Estimated by a model fitted to DFT

ML-HSE06 predicts that the Be_In-Ca_In pair in bixbyite In2O3 in Ia-3 has a binding energy (positive if they attract) (Be_In(0) + Ca_In(-1) → Be_In–Ca_In(-1)) of 0.44 eV.
estimated HSE06 predicts that the F_Si-V_C complex in 4H-SiC has a binding energy (positive if they attract) (F_Si(0) + v_C(0) → F_Si–v_C(0)) of 3.78 eV.
estimated HSE06 predicts that As replacing a N atom next to a Ga_Al substitution in wurtzite AlN in P63mc has a charge-conserving binding energy for As_N(+3) + Ga_Al(0) → As_N–Ga_Al(+3) of 0.4 eV.
ML-HSE06 predicts that Na replacing a Si atom paired with an extra, interstitial Fe atom in beta-Si3N4 has a Fermi-level-dependent binding energy at the valence band's top of 2.34 eV.